Surrogate-model predictions

Formula	Theory	Work of separation [J/m²]
ScPt(110) covered by Pd4S(100)	estimated r²SCAN+rVV10	3.47